Surrogate-model predictions

Q: What does ML-estimated HSE06 give for a complex of a substitutional Ag impurity at the Ge site and a substitutional N impurity at the O site (Ag_Ge–N_O) in quartz-type germanium(IV) oxide?
A: The binding energy of the complex for Ag_Ge⁰ + N_O⁺¹ → (Ag_Ge-N_O)⁺¹ (positive means attraction) is 3.51 eV.

Task: estimate the estimated HSE06 result for a complex of a substitutional Fe impurity at the Hf site and a substitutional Ti impurity at the Hf site (Fe_Hf–Ti_Hf) in hafnium(IV) oxide (Pca2₁).
Answer: binding energy of the complex for neutral pair from neutral constituents (positive means attraction) 0.16 eV

Q: What does estimated HSE06 give for a complex of a substitutional As impurity at the Si site and a substitutional Cd impurity at the Si site (As_Si–Cd_Si) in α-quartz silicon(IV) oxide (P3₂21)?
A: The binding energy of the complex for neutral pair from neutral constituents (positive means attraction) is 4.3 eV.

Task: estimate the ML-estimated HSE06 result for a complex of a substitutional Fe impurity at the Ti site and an interstitial Na atom (Fe_Ti–Naᵢ) in tetragonal strontium titanium trioxide (I4/mcm).
Answer: binding energy of the complex for Fe_Ti⁺¹ + Naᵢ⁺¹ → (Fe_Ti-Naᵢ)⁺² (positive means attraction) 0.03 eV

Task: estimate the estimated HSE06 result for a complex of a substitutional Hf impurity at the Al site and an interstitial Cl atom (Hf_Al–Clᵢ) in theta-aluminum(III) oxide (C2/m).
Answer: binding energy of the complex for Hf_Al⁺¹ + Clᵢ⁻¹ → (Hf_Al-Clᵢ)⁰ (positive means attraction) 1.45 eV

Q: What does ML-predicted HSE06 give for N on Ge's site next to Nb on Ge's site in diamond-cubic Ge (Fd-3m)?
A: The binding energy of the complex for N_Ge⁻¹ + Nb_Ge⁺¹ → (N_Ge-Nb_Ge)⁰ (positive means attraction) is 1.56 eV.

Q: What does estimated HSE06 give for a complex of an interstitial K atom and an interstitial Li atom (Kᵢ–Liᵢ) in beta-trisilicon tetranitride?
A: The binding energy of the complex for Kᵢ⁺¹ + Liᵢ⁻¹ → (Kᵢ-Liᵢ)⁰ (positive means attraction) is 1.57 eV.

Task: estimate the surrogate HSE06 result for a complex of a substitutional Hf impurity at the Zn site and a substitutional Sn impurity at the Zn site (Hf_Zn–Sn_Zn) in B4 zinc monoxide.
Answer: binding energy of the complex for E_F at the VBM (positive means attraction) -1.64 eV

Q: What does estimated HSE06 give for La on Ga's site next to Si on Ga's site in wurtzite GaN (P63mc)?
A: The binding energy of the complex for neutral pair from neutral constituents (positive means attraction) is 0.21 eV.

Q: What does surrogate HSE06 give for a complex of a substitutional F impurity at the As site and a substitutional Ta impurity at the Ga site (F_As–Ta_Ga) in ZB gallium monoarsenide?
A: The binding energy of the complex for E_F at midgap (positive means attraction) is 0.93 eV.

Q: What does ML-predicted HSE06 give for a complex of a substitutional Be impurity at the C site and a substitutional S impurity at the C site (Be_C–S_C) in 4H-carborundum?
A: The binding energy of the complex for neutral pair from neutral constituents (positive means attraction) is 5.04 eV.

Task: estimate the estimated HSE06 result for Br on Te's site next to interstitial Mn in zinc-blende CdTe (F-43m).
Answer: binding energy of the complex for Br_Te⁺¹ + Mnᵢ⁺¹ → (Br_Te-Mnᵢ)⁺² (positive means attraction) -0.09 eV

Task: estimate the ML-predicted HSE06 result for a complex of a substitutional Nb impurity at the Sn site and an interstitial Be atom (Nb_Sn–Beᵢ) in rutile tin(IV) oxide (P4₂/mnm).
Answer: binding energy of the complex for Nb_Sn⁺¹ + Beᵢ⁺² → (Nb_Sn-Beᵢ)⁺³ (positive means attraction) -0.6 eV

Q: What does ML-predicted HSE06 give for a complex of a substitutional C impurity at the O site and a substitutional F impurity at the O site (C_O–F_O) in B1 magnesium monoxide?
A: The binding energy of the complex for neutral pair from neutral constituents (positive means attraction) is 3.68 eV.

Task: estimate the estimated HSE06 result for Fe on In's site next to S on O's site in bixbyite In2O3 (Ia-3).
Answer: binding energy of the complex for neutral pair from neutral constituents (positive means attraction) 0.37 eV

Task: estimate the surrogate HSE06 result for a complex of a substitutional Ag dopant and an interstitial O atom (Ag_Si–Oᵢ) in diamond cubic elemental silicon (Fd3̄m).
Answer: binding energy of the complex for E_F at the VBM (positive means attraction) 0.64 eV